# Neural-network predictions for materials that may not exist (not simulated directly)

amorphous Sn39Ba33Te28 was studied in ML-r²SCAN+rVV10 (remark: a learned potential made the glass), where its formation energy equals -0.83 eV/atom.

Within ML-r²SCAN+rVV10, amorphous In10Sn10Te73S7 (remark: a learned potential made the glass) is found to have a formation energy of -0.07 eV/atom.

Within ML-r²SCAN+rVV10, amorphous 80MgO·20SiO2 (remark: a learned potential made the glass) is found to have a formation energy of -2.96 eV/atom.

Within ML-r²SCAN+rVV10, amorphous 70.7ZrO2·10.5Nb2O5·18.8SiO2 (remark: a learned potential made the glass) is found to have a formation energy of -3.36 eV/atom.